Surrogate-model predictions

With estimated r2SCAN+rVV10, we obtain for P42/nmc ZrO2(101) on Fm-3m Rb2TeCl6(111) an interfacial work of separation of 0.43 J/m^2.
With estimated r2SCAN+rVV10, we obtain for a film of rock-salt TbAs(100) on cubic SrTl(110) an interfacial work of separation of 1.17 J/m^2.
With estimated r2SCAN+rVV10, we obtain for a film of cubic TiNiSn(110) on tetragonal GeO2(110) an interfacial work of separation of 1.67 J/m^2.
With estimated r2SCAN+rVV10, we obtain for Li3PO4(010) covered by Bi(0001) (remark: this method failed a lab check: a work of adhesion's change between two substrates) an interfacial work of separation of 0.26 J/m^2.
With estimated r2SCAN+rVV10, we obtain for a film of hexagonal PtSb(10-11) on bcc Cs(110) an interfacial work of separation of 1.06 J/m^2.
Calculations on a film of fcc Rh(110) on trigonal Sc2C(0001) with estimated r2SCAN+rVV10 yield an interfacial work of separation of 4.29 J/m^2.
Calculations on a film of orthorhombic KAuO2(010) on tetragonal InGaP2(100) [zincblende (110)] with estimated r2SCAN+rVV10 yield an interfacial work of separation of 0.26 J/m^2.
With estimated r2SCAN+rVV10, we obtain for I4/mmm Pt2Si(100) on Ibam SiS2(010) (remark: this method failed a lab check: work of separation) an interfacial work of separation of 0.44 J/m^2.
Calculations on Pnma PdGe(111) on Cmcm NbB(001) with estimated r2SCAN+rVV10 yield an interfacial work of separation of 3.2 J/m^2.
With estimated r2SCAN+rVV10, we obtain for a film of triclinic Te3SeO8(001) on cubic CdS(110) an interfacial work of separation of 0.22 J/m^2.
Calculations on NbSi2(11−21) covered by Pd(111) with estimated r2SCAN+rVV10 (remark: this method has passed no lab check, and failed one on pairs that react) yield an interfacial work of separation of 4.55 J/m^2.
Calculations on a film of cubic ThN(111) on cubic InAs(100) with estimated r2SCAN+rVV10 (remark: this method failed a lab check: work of separation) yield an interfacial work of separation of 2.11 J/m^2.